Rough figures, taken from calculations and perturbed at random.

For reference, the approximate hybrid DFT (HSE06) pairing energy for Ca_Zr^{-2} + Hf_Zr^{0} → (Ca_Zr–Hf_Zr)^{-2} (energy released on pairing) for a hafnium-for-zirconium substitution paired with a calcium-for-zirconium substitution in baddeleyite (ZrO2) is about -0.10 eV.
For silicon on the nitrogen site paired with a carbon-for-nitrogen substitution in β-Si3N4 (P6_3/m, no. 176), the approximate DFT (r2SCAN) pairing energy for C_N^{-1} + Si_N^{-1} → (C_N–Si_N)^{-2} (energy released on pairing) is -0.21 eV.
For reference, the approximate DFT (r2SCAN) pairing energy for F_O^{+1} + N_O^{-1} → (F_O–N_O)^{0} (energy released on pairing) for a nitrogen-for-oxygen substitution paired with a fluorine-for-oxygen substitution in zircon (ZrSiO4) is 0.49 eV.
The pairing energy for Li_Mg^{-1} + H_i^{+1} → (Li_Mg–H_i)^{0} (energy released on pairing) obtained with approximate PBE0 for interstitial hydrogen paired with a lithium-for-magnesium substitution in MgO is 0.85 eV.
This section concerns a tungsten-for-hafnium substitution paired with a carbon-for-oxygen substitution in monoclinic HfO2 (remark: C_O–W_Hf can rearrange into a lower defect), whose pairing energy for C_O^{-2} + W_Hf^{+1} → (C_O–W_Hf)^{-1} (energy released on pairing) in approximate PBE0 is 1.55 eV.
We report the approximate DFT (r2SCAN) pairing energy for La_Hf^{-1} + Sr_Hf^{0} → (La_Hf–Sr_Hf)^{-1} (energy released on pairing) for La on Hf's site next to Sr on Hf's site in HfO2 (Pca21) as about 0.05 eV.
Property: pairing energy for Cl_O^{+1} + Sr_Zr^{0} → (Cl_O–Sr_Zr)^{+1} (energy released on pairing); system: a strontium-for-zirconium substitution paired with a chlorine-for-oxygen substitution in monoclinic ZrO2 (P2_1/c, no. 14) (remark: Cl_O–Sr_Zr(+1) has rearranged away from the named sites; the host may rearrange around Cl_O–Sr_Zr(+1); the host may rearrange around Sr_Zr(0)); approximate DFT (r2SCAN) value: 0.91 eV.
Result for interstitial lithium paired with a calcium-for-hafnium substitution in monoclinic HfO2 (P2_1/c, no. 14) (remark: the host may rearrange around Ca_Hf–Li_i(+1); the host may rearrange around Ca_Hf(0)), approximate hybrid DFT (HSE06) level, pairing energy for Ca_Hf^{0} + Li_i^{+1} → (Ca_Hf–Li_i)^{+1} (energy released on pairing): 0.38 eV.
